props['SnTe₀.₀₂Se₀.₉₈']['ML-estimated band gap'] = '0.77 electron-volts'
props['Ti0.8Ge0.2O2']['ML-estimated band gap'] = '3.29 electron-volts'
props['Pt₃B₄']['ML-estimated thermal conductivity'] = '25.1 W/(m K)'
props['FRuSe₀.₈S₀.₂']['ML-estimated band gap'] = '0.21 electron-volts'
props['Cu₀.₈₈Ga₀.₈₁₅Si₀.₀₀₆₈Ge₀.₁₆₃₂S₂']['ML-estimated band gap'] = '2.73 electron-volts'
props['Ca9Si3Pb2I10']['ML-estimated formation enthalpy'] = '-1.3 eV/at.'
props['C₂O₂.₉S₀.₁']['ML-estimated refractive index n'] = '1.7'
props['CsScSe₂']['ML-estimated thermal conductivity'] = '0.72 W/(m K)'
props['LiS']['ML-estimated Debye characteristic temperature'] = '416 K'
props['YbCdIr4']['ML-estimated volume per atom'] = '16.35 Å³'
props['Sr₂CuTe₀.₇₄W₀.₂₆O₆']['ML-estimated Debye characteristic temperature'] = '398 K'
props['K₃BaAuO₄']['ML-estimated elastic constant C33'] = '73 GPa'
props['AsOBr']['ML-estimated thermal conductivity'] = '2.67 W/(m K)'
props['RbAlS₂ (space group R3̄m)']['ML-estimated band gap'] = '4.24 electron-volts'
props['Ba4Ga6Ge3B2Se22']['ML-estimated band gap'] = '2.29 electron-volts'
props['ZrCd']['ML-estimated hardness'] = '2.20 GPa'